# Approximate values from a learned model for materials that may not exist

formula & space group & case & theory & remark & result \\
\hline
BaZrO3/KNbO3 heterostructure (substrate: SrHf0.5Sn0.5O3(001)) & - & - & an ML model of a dielectric-dependent hybrid+SOC & this method failed a lab check & CBO (KNbO3 relative to BaZrO3) -2.03 eV \\
SmNi3Al4O12 & Im-3 & - & ML-DFT-r2SCAN & - & effective hole mass 3.18 m₀ \\
C10 Hf5 Nb2 Ti5 & #6 & - & ML-DFT-PBEsol & - & K_0 224 GPa \\
Ag2 Ca2 Te3 & #14 & (011) slab & ML-r2SCAN+rVV10 & - & surface energy per unit area 0.51 J m-2 \\
monolayer PdSe2 on CoSi2(110) & - & - & ML-r2SCAN+rVV10 & - & work of adhesion W_adh for rigid separation 2.53 J m-2 \\
amorphous Si69Zr23N8 oxynitride with 25% N & - & - & ML-r2SCAN+rVV10 & a learned potential made the glass & per-atom formation energy -2.52 eV per atom \\
CsScMo2O8 & P-3m1 & Mo and Cs on each other's sites, charge: 0 & ML-DFT-r2SCAN & - & energy required to interchange two atoms on nearby lattice sites 6.78 eV \\
film of YH2(111) [Fm-3m] on CuAu(001) [P4/mmm] & - & - & ML-r2SCAN+rVV10 & this method failed a lab check & work of separation 2.39 J m-2 \\
Ir2Si on Ga2AsP(001) & - & - & ML-r2SCAN with HSE06 band edges & this method failed a lab check & n-SBH 1.08 eV \\
Ag1 F5 Ge1 & #15 & - & ML-DFT-r2SCAN & - & high-frequency relative permittivity 2.27 \\
CdBe3Se4 & P-43m & Be vacancy & ML-r2SCAN with HSE06 band edges & further charges may be stable & acceptor ionization energy (0/−) 0.71 eV \\
Ge1 Ir7 & #225 & - & ML-DFT-r2SCAN & - & ΔH_f -0.02 eV per atom \\
(Y2O3)0.242(HfO2)0.46(ZrO2)0.298 glass & - & - & ML-r2SCAN+rVV10 & a learned potential made the glass & per-atom formation energy -3.77 eV per atom \\
Cd6 Cr1 Rb1 S8 & #166 & temperature: 300 & ML-DFT-r2SCAN & - & average lattice thermal conductivity κ_L at 300 K without isotope scattering (Boltzmann transport equation, r2SCAN) 2.02 W/(m K) \\
Ge38Te44Se18 glass (at.%) & - & - & ML-DFT-r2SCAN & a learned potential made the glass & static relative permittivity 21.4 \\
amorphous Ga0.6Zr0.4O1.46N0.16 on top of GaN & - & - & ML-r2SCAN with hybrid band edges & a learned potential made the glass; this method failed a lab check & conduction band offset (CBO, barrier for electrons) 1.07 eV \\
Ga4 Mg1 O7 & #15 & V_O⁰, O-rich & ML-DFT-r2SCAN & - & defect formation energy 4.04 eV \\
La1 N1 Rh1 & #131 & - & ML-DFT-r2SCAN & - & K_0 141 GPa \\
(ZrO2)0.49(Lu2O3)0.184(La2O3)0.177(SiO2)0.15 glass & - & - & ML-r2SCAN+rVV10 & a learned potential made the glass & Young's modulus 106 GPa \\
Ba2 Mn1 Mo1 O6 & #225 & V_O⁰, O-rich & ML-DFT-r2SCAN & - & defect formation energy 4.70 eV \\
TeO2–SiO2–HfO2 glass (51 mol% TeO2, 32 mol% SiO2, 17 mol% HfO2) & - & - & ML-r2SCAN+rVV10 & a learned potential made the glass & per-atom formation energy -2.12 eV per atom \\
film of Hf(10-11) [P63/mmc] on BeO(10-10) [P63mc] & - & - & ML-r2SCAN+rVV10 & this method failed a lab check & work of separation 1.57 J m-2 \\
Ga2 Nb1 Sc1 & #160 & - & ML-r2SCAN, quasi-harmonic to first order & - & mean linear thermal expansion coefficient at 300 K from r2SCAN 9.5 ppm/°C \\
Rh3 Ti4 V3 & #82 & - & ML-DFT-r2SCAN & without LO-TO splitting & highest Γ-point phonon frequency 327 cm⁻¹ \\